ML estimates for real and hypothetical materials (not calculations).

ML-r2SCAN meta-GGA predicts that niobium titanium germanium silicon oxide glass (Ti/(Nb+Ti+Ge+Si) = 0.25, Ge/(Nb+Ti+Ge+Si) = 0.17, Si/(Nb+Ti+Ge+Si) = 0.1) (remark: a learned potential made the glass) has an ε(0) of 17.0.
ML-r2SCAN meta-GGA predicts that amorphous Ge14S12Te30Se44 (remark: a learned potential made the glass) has an ε(0) of 13.7.